ML-DFT-r2SCAN gives CaIrGaSn (C2/m) a DOS(E_F) of 0.428 per eV per atom.
ML-DFT-r2SCAN gives Y14Zr13Zn5Ru8 (Cm, No. 8) a DOS(E_F) of 0.83 per eV per atom.
ML-DFT-r2SCAN gives LaBi4Au (F-43m) a DOS(E_F) of 0.440 per eV per atom.
ML-DFT-r2SCAN predicts that RhZnSn (I4/mmm, No. 139) has a DOS(E_F) of 0.371 per eV per atom.
ML-DFT-r2SCAN predicts that Sc3Si2NiGe (P4/nmm) has a DOS(E_F) of 0.460 per eV per atom.
ML-DFT-r2SCAN predicts that Sr2YNi6Ir3 (R-3m, No. 166) has a DOS(E_F) of 0.81 per eV per atom.
ML-DFT-r2SCAN gives Al2VCu9 (P4/mmm, No. 123) a DOS(E_F) of 0.386 per eV per atom.
ML-DFT-r2SCAN predicts that Pt2NiPd6 (Fmmm) has a DOS(E_F) of 1.13 per eV per atom.
ML-DFT-r2SCAN predicts that SrAg6Pt2 (P4/mmm, No. 123) has a DOS(E_F) of 0.296 per eV per atom.
ML-DFT-r2SCAN gives Ba2LaSi6 (P6/mmm) a DOS(E_F) of 0.571 per eV per atom.
ML-r2SCAN+rVV10 predicts that CdIn4Sb4Te (R3m) has a DOS(E_F) of 0.0070 per eV per atom.
ML-DFT-r2SCAN gives Nb2MoGe2 (P4/mbm, No. 127) a DOS(E_F) of 0.612 per eV per atom.
ML-r2SCAN+rVV10 gives NiMnSnTe3 (P21/m, No. 11) a DOS(E_F) of 0.396 per eV per atom.
ML-DFT-r2SCAN gives SrNi2B2N (I4/mmm) a DOS(E_F) of 0.312 per eV per atom.
ML-DFT-r2SCAN gives CuMgS4 (P21/c, No. 14) a DOS(E_F) of 0.335 per eV per atom.
ML-r2SCAN+rVV10 gives V4MoSb4 (Pbam, No. 55) a DOS(E_F) of 0.471 per eV per atom.